Surrogate-model predictions

* Fd-3m C(110) on Fm-3m Mg2Si(110): estimated r2SCAN+rVV10 work of separation per unit area 2.81 J m⁻²
* hexagonal PtSb(10-10) on an orthorhombic PdGe(101) substrate: estimated r2SCAN+rVV10 work of separation per unit area 1.55 J m⁻²
* trigonal AlPO₄(10-10) on a tetragonal ZnF₂(101) substrate: estimated r2SCAN+rVV10 work of separation per unit area 1.1 J m⁻²
* zircon-type HfSiO₄(100) on a cubic BeS(111)A substrate: estimated r2SCAN+rVV10 work of separation per unit area 1.21 J m⁻²
* hexagonal AuSn(10-10) on a monoclinic HfTe₃(001) substrate: estimated r2SCAN+rVV10 work of separation per unit area 0.59 J m⁻²
* face-centered cubic Pt(100) on a hexagonal LaGa₂(0001) substrate: estimated r2SCAN+rVV10 work of separation per unit area 4.45 J m⁻²
* pyrite-type PdAs₂(100) on a hexagonal AlB₂(10-12) substrate: estimated r2SCAN+rVV10 work of separation per unit area 2.08 J m⁻²
* Fd-3m PrPt2(100) on P4/nmm BiOF(001): estimated r2SCAN+rVV10 (remark: this method failed a lab check: work of separation) work of separation per unit area 1.41 J m⁻²
* rhombohedral ZnPtF₆(01-12) on a hexagonal GaN(10-10) substrate: estimated r2SCAN+rVV10 work of separation per unit area 1.12 J m⁻²
* monoclinic BiSe₂(100) on a trigonal SrZn₂As₂(10-11) substrate: estimated r2SCAN+rVV10 work of separation per unit area 0.64 J m⁻²
* cubic Cs₂GeF₆(111) on an orthorhombic PtO₂(100) substrate: estimated r2SCAN+rVV10 work of separation per unit area 0.27 J m⁻²
* cubic TiIr₃(100) on an orthorhombic ZrGe₂(010) substrate: estimated r2SCAN+rVV10 work of separation per unit area 5.63 J m⁻²
* tetragonal ZnGa₂Se₄(100) on a cubic CuCl(100) substrate: estimated r2SCAN+rVV10 work of separation per unit area 0.55 J m⁻²
* orthorhombic Sr₂Nb₂O₇(010) on a cubic BaO(100) substrate: estimated r2SCAN+rVV10 work of separation per unit area 0.81 J m⁻²
* trigonal SrMg₂Sb₂(0001) on a triclinic In₄Sn₃O₁₂(001) substrate: estimated r2SCAN+rVV10 work of separation per unit area 2.16 J m⁻²
* B2 HoHg(100) on a rhombohedral B₆As(0001) substrate: estimated r2SCAN+rVV10 (remark: this method failed a lab check: work of separation) work of separation per unit area 3.55 J m⁻²